Estimates, from a fitted model

entry: La₀.₉Y₀.₁ | ML-estimated elastic stiffness constant C33 | 41.4 GPa

entry: Br₃OV | ML-estimated melting point | 461 K

entry: CsCdBiTe₃ | ML-estimated energy gap | 1.62 electron volts

entry: YCsSe₂ | ML-estimated optical dielectric constant | 4.97

entry: Au₂₅Ge₉ | ML-estimated volume per atom | 17.48 Å^3

entry: In₀.₉₇Ga₀.₀₃CuS₂ | ML-estimated energy gap | 1.45 electron volts

entry: Sn0.2Ge0.8Se | ML-estimated energy gap | 0.96 electron volts

entry: TiCoAs (No. 216) | ML-estimated thermal conductivity k | 11.3 W/(m K)

entry: Er₁₀RuTa₃ (No. 194) | ML-estimated a-axis lattice constant | 8.31 ångströms

entry: K6CdBr8 | ML-estimated melting point | 852 K

entry: Au0.8W0.2 | ML-estimated bulk modulus | 154 GPa

entry: Hf2AlC0.7N0.3 | ML-estimated bulk modulus | 151 GPa